ML-r2SCAN gives the neutral V$_{Ag}$ defect in cubic Au$_4$Ag [#198] (Ag-rich) a defect formation energy of 0.7 eV. ML-r2SCAN+rVV10 predicts that the neutral V$_{Cr}$ defect in monoclinic Na$_2$Cr$_2$TiS$_6$ [#12] (Cr-rich) has a defect formation energy of 5.2 eV.